Surrogate-model predictions

compound	method	remark	ideal work of separation (W_sep) [J m-2]
hexagonal cobalt(10-10) on a cubic cobalt aluminide (110) substrate	ML-estimated r2SCAN+rVV10	-	4.14
cubic carbon(100) on a tetragonal tin monoxide (001) substrate	ML-estimated r2SCAN+rVV10	-	2.81
P63/mmc Lu(0001) on Pnma PdGe(011)	ML-estimated r2SCAN+rVV10	-	3.69
P6/mmm MgB2(10-11) on Fm-3m Co(100)	ML-estimated r2SCAN+rVV10	-	3.63
hexagonal zinc oxide (10-10) on a trigonal Hf2N2S(0001) substrate	ML-estimated r2SCAN+rVV10	-	1.78
cubic silver(111) on a tetragonal pentaniobium trisilicide (101) substrate	ML-estimated r2SCAN+rVV10	-	2.45
trigonal dititanium oxide (10-10) on a trigonal BaMg2Bi2(0001) substrate	ML-estimated r2SCAN+rVV10	this method failed a lab check: work of separation	2.18
P63/mmc Ti3Al(20-21) on P63/mmc MoS2(0001)	ML-estimated r2SCAN+rVV10	this method failed a lab check: work of separation	1.94